Estimates, from a fitted model

For each compound: ML-estimated band gap [electron-volts]; ML-estimated static dielectric constant
Bi2Te0.14S2.86 | 1.0 85
Na2CdP0.2Sn0.8S4 | 2.6 9.7
GeSe5Tb2 (Pbam) | 1.1 18.8
Hg2S3Zn (Pnma) | 1.4 16.1
Rb0.75Cs0.25EuS2 | 1.9 9.9
CuMnO6Sm2 | 1.2 19.7
LiO8SbTe2 | 3.5 15.8
Bi3Na2PS8 | 1.6 32.5